Estimates from a network trained on simulations for possibly hypothetical materials:

According to ML-HSE06 + SOC, the interface of Al0.125Ga0.875As0.8125P0.1875 with Ga0.6875Al0.3125As, coherently strained to (110)-oriented GaAs (remark: this method failed a lab check) has a VBO (Al0.125Ga0.875As0.8125P0.1875 relative to Al0.3125Ga0.6875As) of 0.04 eV.
At the ML-r2SCAN level, Ga2Mg2O5 (P42/m) (remark: without LO-TO splitting) shows a highest-frequency Γ mode without LO–TO splitting of 750 cm⁻¹.